ML-r2SCAN+rVV10 gives CsKGeSeO2 (space group C2/m) an energy separation between the two lowest conduction bands of 1.26 eV.
ML-r2SCAN+rVV10 predicts that Ba2FeSe5 (space group P21/c) has an energy separation between the two lowest conduction bands of 0.01 eV.
ML-r2SCAN+rVV10 gives NaBaAgSiSe4 (space group I-4) an energy separation between the two lowest conduction bands of 1.29 eV.
ML-r2SCAN gives ordered Na0.5Li0.5PO3 (space group C2/c) an energy separation between the two lowest conduction bands of 1.49 eV.
ML-r2SCAN+rVV10 gives C6H24Br2P4S2 (space group P21/c) an energy separation between the two lowest conduction bands of 0.02 eV.
ML-r2SCAN gives SrNb2O6 (space group C2221) an energy separation between the two lowest conduction bands of 0.03 eV.
ML-r2SCAN+rVV10 gives Sr2Cd3H5I6Cl9 (space group Fmm2) an energy separation between the two lowest conduction bands of 0.49 eV.
ML-r2SCAN+rVV10 gives RbTlGeSeTe2 (space group C2/m) an energy separation between the two lowest conduction bands of 0.55 eV.
ML-r2SCAN+rVV10 predicts that K6HgSe4 (space group P63mc) has an energy separation between the two lowest conduction bands of 1.17 eV.
ML-r2SCAN predicts that BaDy2ZrO3F6 (space group Cc) has an energy separation between the two lowest conduction bands of 0.03 eV.
ML-r2SCAN predicts that Rb2KYF6 (space group Fm-3m) has an energy separation between the two lowest conduction bands of 2.11 eV.
ML-r2SCAN+rVV10 gives Rb3YSc2S6 (space group C2/m) an energy separation between the two lowest conduction bands of 0.31 eV.
ML-r2SCAN predicts that CaCd3Cl8 (space group Ama2) has an energy separation between the two lowest conduction bands of 0.82 eV.
ML-r2SCAN gives BeTaO3 (space group P-1) an energy separation between the two lowest conduction bands of 0.27 eV.
ML-r2SCAN gives BiAsO3 (space group C2/c) an energy separation between the two lowest conduction bands of 0.37 eV.
ML-r2SCAN gives LaYV2O8 (space group P-3m1) an energy separation between the two lowest conduction bands of 0.09 eV.
ML-r2SCAN predicts that PtGe15O32 (space group C2) has an energy separation between the two lowest conduction bands of 0.45 eV.
ML-r2SCAN gives SrBa3Sn2 (space group Pmc21) an energy separation between the two lowest conduction bands of 0.28 eV.
ML-r2SCAN gives ordered K1.5Li0.5CrO4 (space group C2/c) an energy separation between the two lowest conduction bands of 0.00 eV.
ML-r2SCAN predicts that Ca2H2O (space group I4/mmm) has an energy separation between the two lowest conduction bands of 1.78 eV.
ML-r2SCAN predicts that SrZnZr2N4 (space group Cmcm) has an energy separation between the two lowest conduction bands of 0.06 eV.
ML-r2SCAN gives Ba2H3F (space group Pmc21) an energy separation between the two lowest conduction bands of 0.11 eV.
ML-r2SCAN+rVV10 predicts that YBi3S6 (space group P21/m) has an energy separation between the two lowest conduction bands of 0.17 eV.
ML-r2SCAN+rVV10 predicts that Tl2NaCl7 (space group P21/c) has an energy separation between the two lowest conduction bands of 0.21 eV.